Surrogate-model predictions

| formula | functional | remark | separation work [J m⁻²] |
|---|---|---|---|
| Ru(0001) covered by Mo$_{3}$Si(111) | estimated r²SCAN+rVV10 | - | 5 |
| Fm-3m TiN(100) on P-3m1 Ge2Sb2Te5(0001) | estimated r²SCAN+rVV10 | this method failed a lab check: work of separation | 0.6 |